Surrogate-model predictions:

When Cu vacancy in BaCuSF (space group P4/nmm) is calculated with ML-HSE06 (remark: further charges may be stable), the E(0/-) - E_VBM is 0.1 eV.

When N on O's site in BiGaTeO6 (space group P312) is calculated with ML-HSE06 (remark: further charges may be stable), the E(0/-) - E_VBM is 1.1 eV.

We ran ML-DD-RSH-CAM on a nitrogen dopant on a tellurium site (N_Te) in CdAg2GeTeO3 (space group Cm, No. 8) (remark: further charges may be stable) and found that its E(0/-) - E_VBM is 0.5 eV.

When a carbon dopant on an oxygen site (C_O) in VCoO4 (space group I41/amd, No. 141) is calculated with ML-HSE06 (remark: further charges may be stable), the E(0/-) - E_VBM is 2.2 eV.

We ran ML-DD-RSH-CAM on a phosphorus vacancy (V_P) in Bi3ULa3Ca6P6 (space group C2/m, No. 12) (remark: further charges may be stable) and found that its E(0/-) - E_VBM is 0.7 eV.

When Dy on Sn's site in SnSeS (space group P3m1) is calculated with ML-HSE06 (remark: further charges may be stable; 4f levels left out), the E(0/-) - E_VBM is 0.4 eV.

When a fluorine self-interstitial (F_i) in gallium fluoride (GaF3) (space group R-3c, No. 167) is calculated with ML-HSE06 (remark: further charges may be stable), the E(0/-) - E_VBM is 3.5 eV.

When a magnesium dopant on a gallium site (Mg_Ga) in AlGaAg2Te4 (space group I-4, No. 82) is calculated with ML-r²SCAN+rVV10 with HSE06 band edges (remark: further charges may be stable), the E(0/-) - E_VBM is 0.0 eV.

We ran ML-DD-RSH-CAM on a tungsten dopant on a tantalum site (W_Ta) in Ta2Bi4O11 (space group P-1, No. 2) (remark: further charges may be stable) and found that its E(0/-) - E_VBM is 3.7 eV.

We ran ML-r²SCAN with HSE06 band edges on Co on Ti's site in TiO2 (space group C2/m) (remark: further charges may be stable) and found that its E(0/-) - E_VBM is 1.9 eV.

We ran ML-r²SCAN with HSE06 band edges on aluminum on a lattice site (Al_Si) in silicon (Si) (space group Cmcm, No. 63) (remark: further charges may be stable) and found that its E(0/-) - E_VBM is 0.0 eV.

We ran ML-DD-RSH-CAM on Se vacancy in Ag2CdGeTeSe3 (space group Cm) (remark: further charges may be stable) and found that its E(0/-) - E_VBM is 0.8 eV.

We ran ML-r²SCAN with HSE06 band edges on F vacancy in Ba2NF (space group Fd-3m) (remark: further charges may be stable) and found that its E(0/-) - E_VBM is 1.6 eV.

We ran ML-r²SCAN with HSE06 band edges on Ni on V's site in LaV2O6(IO3) (space group Pbcm) (remark: further charges may be stable) and found that its E(0/-) - E_VBM is 2.0 eV.

When a nitrogen dopant on an oxygen site (N_O) in Hg2SrO2Cl2 (space group P21/c, No. 14) is calculated with ML-r²SCAN with HSE06 band edges (remark: further charges may be stable), the E(0/-) - E_VBM is 1.8 eV.

When an oxygen self-interstitial (O_i) in strontium tellurite (SrTeO3) (space group Cmmm, No. 65) is calculated with ML-HSE06 (remark: further charges may be stable), the E(0/-) - E_VBM is 2.0 eV.